Predictions of a model fitted to DFT for known or invented materials (not first-principles results).

compound; symmetry; functional; highest polar LO phonon frequency [cm⁻¹]
Cu₂SnF₈; No. 2; ML-r²SCAN+rVV10 and r²SCAN; 659